Surrogate-model predictions

Formula	Functional	Remark	Work of separation [J/m²]
P42/mnm MoO2(101) on I-42d ZnSnSb2(110)	ML-predicted r2SCAN+rVV10	this method failed a lab check: work of separation	1
Ce(001) on CuAl2-structured Mo₂B(101)	ML-predicted r2SCAN+rVV10	this method has passed no lab check, and failed one on pairs that react	3.7
Cu₂CdGeTe₄(001)/cubic CdS(100) interface	ML-predicted r2SCAN+rVV10	-	1.2
Sn(110)/Mg(10-11) interface	ML-predicted r2SCAN+rVV10	-	1.4
Cu₂SnTe₃(101)/Li₃N(11-20) interface	ML-predicted r2SCAN+rVV10	this method failed a lab check: work of separation	1.4
AgYTe₂(101)/BeAl₂O₄(100) interface	ML-predicted r2SCAN+rVV10	-	1.1
Nb₄N₅(100)/Ca₂GeO₄(101) interface	ML-predicted r2SCAN+rVV10	this method failed a lab check: work of separation	1.7
Ca(001) on B-ended Mo2B(001) (CuAl2 structure)	ML-predicted r2SCAN+rVV10	this method has passed no lab check, and failed one on pairs that react	2.5
ZrIr₃(100)/PrOCl(001) interface	ML-predicted r2SCAN+rVV10	this method failed a lab check: work of separation	1.2
NbC(100)/LuNiSb(100) interface	ML-predicted r2SCAN+rVV10	this method failed a lab check: work of separation	1.9
BP(111)B/KPrO₂(0001) interface	ML-predicted r2SCAN+rVV10	-	0.7
TaON(11-1)/BaHBr(001) interface	ML-predicted r2SCAN+rVV10	-	0.4
HgPo(110)/Sr₂GeSe₄(010) interface	ML-predicted r2SCAN+rVV10	this method failed a lab check: work of separation	0.7
Fm-3m ThP(100) on Pnma Mg2SiO4(101)	ML-predicted r2SCAN+rVV10	this method failed a lab check: work of separation	1.3
ErSb(100)/LuPd(100) interface	ML-predicted r2SCAN+rVV10	-	2
BaHCl(001)/BiOF(001) interface	ML-predicted r2SCAN+rVV10	-	0.3
Pnma GeSe(100) on Fm-3m BaS(100)	ML-predicted r2SCAN+rVV10	-	0.5
Nb₂Se₃(10-1)/ScN(100) interface	ML-predicted r2SCAN+rVV10	this method failed a lab check: work of separation	0.7
Cu₃Sn(100)/Si₂N₂O(100) interface	ML-predicted r2SCAN+rVV10	this method failed a lab check: work of separation	2.3
BaAg₅(10-10)/NaBr(100) interface	ML-predicted r2SCAN+rVV10	this method failed a lab check: work of separation	0.4
TaB₂(0001)/ScTe(10-10) interface	ML-predicted r2SCAN+rVV10	-	1.6
ScAl₃(100)/VFeSb(100) interface	ML-predicted r2SCAN+rVV10	this method failed a lab check: work of separation	3.2
ZrS(001)/Cu₂GeTe₃(121) interface	ML-predicted r2SCAN+rVV10	-	0.7
LiI(100)/LaSF(001) interface	ML-predicted r2SCAN+rVV10	-	0.7
Pt₂Te₃(0001)/TlInSe₂(100) interface	ML-predicted r2SCAN+rVV10	this method failed a lab check: work of separation	0.3
I41/amd CaCrO4(100) on R-3m KPrO2(0001)	ML-predicted r2SCAN+rVV10	-	0.7
SrCaSn(100)/ZnP₂(001) interface	ML-predicted r2SCAN+rVV10	-	1.2
Al(001) on TiO2-terminated cubic perovskite-structured BaTiO₃(001)	ML-predicted r2SCAN+rVV10	this method failed a lab check: a work of adhesion's change between two substrates	1.4
TaB(001)/FeAl₃Si₂(110) interface	ML-predicted r2SCAN+rVV10	-	4
RuAs₂(010)/MgO₂H₂(0001) interface	ML-predicted r2SCAN+rVV10	-	0.3
Ir(111) on M′-fergusonite-structured YTaO₄(−111)	ML-predicted r2SCAN+rVV10	this method failed a lab check: a work of adhesion's change between two substrates	1.3
TaN(11-20) (P-62m)/AgAlTe₂(110) interface	ML-predicted r2SCAN+rVV10	this method failed a lab check: work of separation	0.9